Machine-learning estimates, not calculations

Calculations on P-3m1 Tm2O2S(01-11) on R-3m KLaO2(10-14) with surrogate r2SCAN+rVV10 yield a work of separation W_sep of 0.95 J/m2. Calculations on orthorhombic CaSnO3(100) on KMgH3(110) with surrogate r2SCAN+rVV10 yield a work of separation W_sep of 2.28 J/m2. Calculations on ScPt3(110) on Ti3AlN(100) with surrogate r2SCAN+rVV10 yield a work of separation W_sep of 4.98 J/m2. Calculations on LiPb(11-20) on GaAs(110) with surrogate r2SCAN+rVV10 (remark: this method failed a lab check: work of separation) yield a work of separation W_sep of 0.67 J/m2. Calculations on Zr2Si(211) on PbS(111) with surrogate r2SCAN+rVV10 (remark: this method failed a lab check: work of separation) yield a work of separation W_sep of 1.94 J/m2. Calculations on P63/mmc Ta2GaC(0001) on Pm-3m RuAl(100) with surrogate r2SCAN+rVV10 yield a work of separation W_sep of 6.25 J/m2. With surrogate r2SCAN+rVV10, we obtain for Bi4Ge3O12(110) on Bi12SiO20(110) a work of separation W_sep of 1.07 J/m2. Calculations on BaBr2(001) on LaSeF(0001) with surrogate r2SCAN+rVV10 yield a work of separation W_sep of 0.56 J/m2. Calculations on Sn(110) on IrSi(011) with surrogate r2SCAN+rVV10 yield a work of separation W_sep of 1.85 J/m2. Calculations on Fm-3m ZrB12(100) on Ibam Ti6Ge5(010) with surrogate r2SCAN+rVV10 yield a work of separation W_sep of 3.21 J/m2. Calculations on Sn(100) on Mo(100) with surrogate r2SCAN+rVV10 yield a work of separation W_sep of 3.8 J/m2. With surrogate r2SCAN+rVV10, we obtain for an Al(001)/SiO2(110) (rutile structure) stack (remark: this method failed a lab check: a work of adhesion's change between two substrates) a work of separation W_sep of 0.95 J/m2. With surrogate r2SCAN+rVV10, we obtain for KZnF3(100) on Si(111) a work of separation W_sep of 1.09 J/m2. With surrogate r2SCAN+rVV10, we obtain for F-43m TiNiSn(110) on Pm-3m Sr3BiN(110) a work of separation W_sep of 1.52 J/m2. Calculations on YB4(001) on SiO2(001) [P41212] with surrogate r2SCAN+rVV10 (remark: this method failed a lab check: work of separation) yield a work of separation W_sep of 3.22 J/m2. With surrogate r2SCAN+rVV10, we obtain for ZnGeAs2(101) on ZnGeN2(010) a work of separation W_sep of 0.69 J/m2.